Read every value below as a machine-learned estimate of what the stated method would give, not as a calculation or measurement. Some random noise has been added.

For a pair made of substitutional sulfur on the selenium site and substitutional bismuth on the selenium site in 2H-tungsten(IV) selenide (P6<sub>3</sub>/mmc), the surrogate HSE06 association energy (energy cost of separating the pair) for neutral defects is 0.18 eV.
For the neutral-state binding energy for the 1NN complex of a single titanium adatom with phosphorus substituting for W in 1L-WS₂, the surrogate HSE06 value is 4.7 eV.
The surrogate HSE06 value of the binding energy (positive if they attract) (between neutral defects) for a vacancy of C next to Ca on Si's site in 3C-SiC (F-43m) is 4.7 eV.
The surrogate HSE06 functional places the association energy (neutral pair from neutral constituents, isolated defects minus complex) for a pair made of substitutional Na on the Cu site and a B interstitial defect in Cu2O (#224) at about 1.4 eV.
Q: What is the surrogate HSE06 E_bind for neutral defects (positive = bound) for manganese incorporated on the cadmium sublattice next to hydrogen incorporated on the tellurium sublattice in CdTe (cadmium telluride)? A: about 1.1 eV.
For Si on N's site next to interstitial S in h-BN (P63/mmc), the surrogate HSE06 complex binding energy for neutral defects (positive if bound) is 3.5 eV.
What does surrogate HSE06 give for the binding energy (neutral pair relative to its separate neutral parts, positive if bound) of magnesium on the W sublattice and aluminum substituting for W side by side in 1L-WSe₂? about 1.2 eV.
The surrogate HSE06 functional places the E_b (neutral pair from neutral constituents, positive means attraction) for the complex formed by ruthenium at an interstitial site and fluorine at an interstitial site (Ru_i–F_i) in cubic zinc sulfide at 3.31 eV.
When the Sr–O complex (Sr_{Sc}–Oᵢ) in cubic Sc₂O₃ is treated with surrogate HSE06, the pair binding energy for neutral pair from neutral constituents (energy released on pairing) is 0.3 eV.
The surrogate HSE06 result for the binding energy (positive if they attract) (between neutral defects) of Sr on C's site next to interstitial Ag in C (Fd-3m) is 4.9 eV.
The table lists the surrogate HSE06 binding energy (positive if they attract) (between neutral defects) for a pair made of a Sb-on-Be substitution and a S interstitial in wurtzite BeO (P6₃mc) as 4.85 eV.
According to surrogate HSE06, the binding energy (neutral pair relative to its separate neutral parts, positive if bound) for a defect pair in 1L-WSe₂ with an adsorbed aluminum atom next to an adsorbed palladium atom equals about 2.7 eV.
In the surrogate HSE06 description of a defect pair of B on the Sr site and Cr at an interstitial site (B_Sr–Crᵢ) in antiferrodistortive SrTiO₃, the pairing energy for neutral pair from neutral constituents (energy released on pairing) is 2.7 eV.
At the surrogate HSE06 level, the binding energy (positive if they attract) (between neutral defects) for a missing W atom adjacent to substitutional P on the W site (v(W)–P(W)) in 2H-WS2 (P6_3/mmc) is 0.76 eV.
With the surrogate HSE06 functional, the binding energy (positive if they attract) (between neutral defects) for a substitutional Pd atom next to a substitutional Li atom in diamond (C) works out to about 6.96 eV.
The surrogate HSE06 result for the binding energy (positive if they attract) (between neutral defects) of the complex formed by Ge substituting for Zn and a C interstitial in zinc blende ZnTe is 2.01 eV.
